About these data: all values are estimated by a machine-learned model of the named method and are neither calculated nor measured. Some random noise has been added.

Checked the estimated r²SCAN dopant segregation energy for an interface between Y₀.₈Al₀.₂O₁.₅ and Si (001) containing a substitutional magnesium atom (remark: an idealized interface; a learned potential made the glass) and got -0.83 eV.
The estimated r²SCAN functional places the bulk-to-interface transfer energy (dopant energy at the best interface site minus that in the semiconductor) for a single tantalum interstitial where Ti₂N meets Ge (111) (remark: an idealized interface) at -3.1 eV.
This section concerns a single platinum interstitial at the interface between ZrOs and Si (001) (remark: an idealized interface), whose dopant segregation energy in estimated r²SCAN is about -2.96 eV.
Within the estimated r²SCAN approximation, the best-site segregation energy (interface minus semiconductor interior) for substitutional magnesium placed at the ScB₁₂-on-Si (001) interface (remark: an idealized interface) takes the value -2.78 eV.
